A fitted model's guesses for possibly hypothetical materials (not calculations).

ML-r²SCAN gives GaSc on amorphous ZrO2 (remark: a learned potential made the glass) a rigid work of separation of 3.6 J/m². ML-HSE06 + SOC gives the SiGe (Ge content 84.375%)/ZnSTe (Te content 56.25%) heterojunction on In0.375Ga0.625As(001) (remark: this method failed a lab check) a band offset VBM(first layer) − VBM(second layer) of 1.0 eV. ML-r2SCAN+rVV10 predicts that ScSb3As6 [R-3m] has an average linear thermal expansion coefficient at 300 K of 11 ppm/°C. ML-r2SCAN+U predicts that Ti5Cr4W2O22 [P2_1/c] has a compression modulus of 213 GPa. ML-r2SCAN+rVV10 predicts that P-3m1 CaMg2N2(0001) grown on F-43m GaAs(100) (remark: this method failed a lab check) has a separation work of 1.2 J/m². ML-r2SCAN+U predicts that CaFeNb4O12 [I222] has a G-modulus of 63 GPa. ML-r²SCAN gives the (111) surface of CuCd3 [Pm-3m] a work function φ of 4.2 eV. ML-r²SCAN predicts that a dilute solid solution of aluminum in Rh has a solution enthalpy referenced to the pure solute element of -2.0 eV. ML-r2SCAN+rVV10 predicts that amorphous Ge69Mo24W7 oxide (remark: a learned potential made the glass) has a Young's modulus (Y) of 40 GPa. ML-r²SCAN predicts that an amorphous SiO2/HfO2 gate stack with 50% C–50% Ca oxide dipole layer (remark: a learned potential made the glass; this method failed a lab check; the HfO2 is largely crystalline) has a threshold voltage shift ΔVth of -0.77 V. ML-r²SCAN predicts that Y3RhAu [R3] has a predicted electronic band gap of 0.0 eV. ML-r²SCAN predicts that Ra2GdNbO6 [Fm-3m] has a hole effective mass mh* of 2.2 mₑ. ML-HSE06 gives BaCaMgAs2 [Cmc2_1] a high-frequency dielectric constant of 7.9. an ML model of a dielectric-dependent hybrid + SOC predicts that the Ba0.5Sr0.5TiO3/La0.5Y0.5Al0.5Lu0.5O3 heterojunction on Ba0.5Sr0.5TiO3(001) (remark: this method failed a lab check) has a band offset CBM(second layer) − CBM(first layer) of 3.4 eV. ML-r2SCAN with HSE06's shift gives a-Al0.85Hf0.08Sr0.07O1.5 (remark: a learned potential made the glass; this method failed a lab check) a predicted Tauc gap of 5.8 eV. ML-r2SCAN+rVV10 predicts that the (10-17) surface of Sc2Ga5Co3Te15 [R-3m] has a surface formation energy of 0.5 J/m². ML-HSE06 + SOC predicts that the AlAsP (P content 75%)/GaPSb (Sb content 18.75%) heterojunction on GaP(110) (remark: this method failed a lab check) has a band offset VBM(first layer) − VBM(second layer) of -1.0 eV. ML-r2SCAN+rVV10 predicts that a Nb(110) coating on C(0001) (graphite type) (remark: this method failed a lab check) has an ideal work of separation (W_sep) of 1.4 J/m². ML-HSE06 predicts that a-Ge0.31Si0.13Te0.31Se0.25 (remark: a learned potential made the glass) has a predicted band gap Eg excluding band-tail states of 1.7 eV. ML-r²SCAN predicts that the (31-1) surface of La4N2Te2Se [C2/m] (from the bulk band edges) has an ionisation energy of 4.0 eV. ML-r²SCAN predicts that Cs2Ag2GeS4 [Fddd] has a hole effective mass mh* of 1.9 mₑ. ML-r2SCAN+U+rVV10 predicts that InCrF3 [P-1] has a predicted electronic band gap of 0.9 eV. ML-r2SCAN+rVV10 gives GaB7Te12 [Pm] a G-modulus of 22 GPa. an ML model of a dielectric-dependent hybrid + SOC predicts that the LaLuO3/PbSnO3 heterojunction on PrScO3(001) (remark: this method failed a lab check) has a band offset CBM(second layer) − CBM(first layer) of -3.4 eV.